Estimates, from a fitted model

For each compound: ML-estimated electron effective mass [m₀]; ML-estimated energy gap [eV]; ML-estimated formation enthalpy [eV per atom]
KAl3CdSb3As 0.367 1.12 -0.36
KIn5O8 0.239 3.20 -1.91
CoMnSe2 2.38 1.16 -0.57